compound & symmetry & case & functional & remark & result \\
\hline
cubic Sc$_{24}$Os$_5$Si$_3$ & Im$\bar{3}$ & (310) surface & ML-r2SCAN meta-GGA & - & surface energy per unit area 1.53 J/m² \\
tetragonal CaF$_2$(100) with a NiSi(001) overlayer & - & - & ML-r2SCAN+rVV10 & this method failed a lab check & separation work 0.65 J/m² \\
monoclinic Zr$_3$NiGe$_3$ & C2/m & (001) surface & an ML model of the study of adsorption in HSE06+D4 (starting from r2SCAN's structures) & - & HSE06+D4 adsorption energy of oxygen -1.33 eV \\
monoclinic Rh$_2$ZrO$_5$ & C2/c & - & ML-r2SCAN+U & - & modulus of rigidity (G) 79 GPa \\
tetragonal CuGaSi$_2$Fe$_4$ & I$\bar{4}$ & - & ML-HSE06 hybrid DFT & - & predicted energy gap 0.00 eV \\
triclinic Pb$_3$(GeO$_3$)$_2$Cl$_2$ & P$\bar{1}$ & - & ML-r2SCAN meta-GGA & without LO-TO splitting & ω$_{max}$(Γ) 817 cm⁻¹ \\
orthorhombic Li$_3$Ba$_2$AgTe$_4$ & Pmc2$_1$ & point defect $\mathrm{Te_{Ba}}$ & ML-HSE06 hybrid DFT & further charges may be stable & (+1/0) level relative to the valence band maximum 0.32 eV \\
TlBaHfTaO6 & F-43m & - & ML-r2SCAN meta-GGA & - & CBM effective mass 0.51 m_0 \\
VPt3Si4 & Pnma & (118) surface & ML-GGA-PBEsol & - & surface energy per unit area 1.87 J/m² \\
YRhAg & Pnma & - & ML-GGA-PBEsol & - & intrinsic resistivity at 300 K 20.8 uOhm cm \\
triclinic C$_9$H$_{13}$N$_5$O$_3$ & P$\bar{1}$ & - & ML-r2SCAN+rVV10 & - & predicted energy gap 3.20 eV \\
a-Pb$_{31.9}$Ti$_{7.2}$Y$_{5.8}$O$_{55.1}$ & - & - & ML-r2SCAN with HSE06's shift & a learned potential made the glass; this method failed a lab check & predicted E$_{Tauc}$ 2.87 eV \\
VRu2Pd & Cmcm & (010) surface & ML-r2SCAN meta-GGA & - & vacuum work function 4.65 eV \\
orthorhombic Tb2GdGe3Pd3 & Pnma & - & ML-r2SCAN meta-GGA & 4f levels left out & predicted energy gap 0.00 eV \\
BaAgP(10$\bar{1}$0) covered by MnSe(100) & - & - & ML-r2SCAN+rVV10 with HSE06 band edges & - & valence-band edge of MnSe above that of BaAgP -0.90 eV \\
tetragonal Ba$_6$Bi$_4$Rh$_2$Au$_3$ & I4/mmm & - & ML-r2SCAN meta-GGA & - & modulus of rigidity (G) 18.0 GPa \\
monoclinic Hf$_2$MnCo$_2$Si$_4$ & Cm & (20$\bar{1}$) surface & ML-r2SCAN meta-GGA & - & vacuum work function 4.13 eV \\
monoclinic Sr$_4$Hf$_3$SiO$_{12}$ & C2 & point defect $\mathrm{Si_{i}}$, in the growth limit that most favours this defect & ML-r2SCAN with HSE06 band edges & further charges may be stable & formation energy ΔE$_f$ with the Fermi level at the center of the bandgap 1.82 eV \\
monoclinic Rb$_3$GeSe$_3$ & C2/c & (11$\bar{1}$) surface & ML-r2SCAN+rVV10 & - & ionization energy 3.60 eV \\
KOs2Br6 & Fd-3m & - & ML-HSE06 hybrid DFT & - & predicted energy gap 0.48 eV \\
tetragonal Re$_2$IrAl$_2$ & I4/mmm & - & ML-r2SCAN meta-GGA & - & intrinsic resistivity at 300 K 10.5 uOhm cm \\
Fe$_3$Ni$_2$ amorphous alloy (2.273 g/cm3) & - & - & ML-r2SCAN+rVV10 & a learned potential made the glass & per-atom formation energy 0.17 eV atom⁻¹ \\
trigonal ScInTe$_3$ & P3m1 & - & ML-r2SCAN meta-GGA & without LO-TO splitting & ω$_{max}$(Γ) 248 cm⁻¹ \\
BaNa2Y2Zr2Si2S13 & P21 & - & ML-HSE06 hybrid DFT & - & predicted energy gap 2.78 eV \\